Crystal; Theory; Specific interface energy γi [J/m^2]
Pd₂Ge on top of GaN(0001); ML-r2SCAN; 1.8
Ta₅B₆ on top of AlGaN₂(101̄0); ML-r2SCAN; 2.2
HfOs on top of Si(100), with Mo segregated at the interface; ML-r2SCAN; 1.0
YCu₅ on top of 3C-SiC(110); ML-r2SCAN; 1.8
LaZn on top of AlSb(110); ML-r2SCAN; -1.0
Y on top of AlAs(001); ML-r2SCAN; -2.3
Ta on top of β-Ga₂O₃(2̄01); ML-r2SCAN; -1.9
GdB₆ on top of AlGaN₂(0001); ML-r2SCAN; 1.3
V₄As₃ on top of GaSb(100); ML-r2SCAN; 1.1
YSb on top of InP(100); ML-r2SCAN; -0.1
FeAl on top of CdS(0001̄); ML-r2SCAN; 0.2
NbPt₂ on top of O-terminated diamond(100); ML-r2SCAN; -1.8
RhSn2 on ZnS(001); ML-r2SCAN; 1.0
NbC on top of Si(100), with Zr segregated at the interface; ML-r2SCAN; 0.7
Ti₃Ir on top of BeTe(110); ML-r2SCAN; 0.4
ZrNi₃ on top of InGaP₂(110); ML-r2SCAN; 0.4
WGe₂ on top of 4H-SiC(0001̄); ML-r2SCAN; 2.1
TiTe on top of β-Ga₂O₃(100); ML-r2SCAN; -3.5
ScPt on GaP(110); ML-r2SCAN; 0.3
Ta₂Ni on top of InGaP₂(001); ML-r2SCAN; 0.1
ZrAl₃ on top of GaAs(110); ML-r2SCAN; 1.0
PtIn2 on AlN(000-1); ML-r2SCAN; 2.2
ZrB₁₂ on top of AlGaN₂(0001); ML-r2SCAN; 0.2
LaSi₂ on top of CdTe(110); ML-r2SCAN; -0.5
HfIr₃ on top of GaN(0001̄); ML-r2SCAN; 1.6
ScAg on top of BeTe(001); ML-r2SCAN; -0.4
Sm on top of AlGaAs₂(001); ML-r2SCAN; -3.1
Ni₂B on top of O-terminated diamond(110); ML-r2SCAN; 0.0
Ni₃Ge on top of β-Ga₂O₃(2̄01); ML-r2SCAN; 1.7
VRh on top of O-terminated diamond(110); ML-r2SCAN; -3.0
Ca on top of AlGaN₂(101̄0); ML-r2SCAN; -0.3
RuO₂ on top of CdSe(101̄0); ML-r2SCAN; 0.3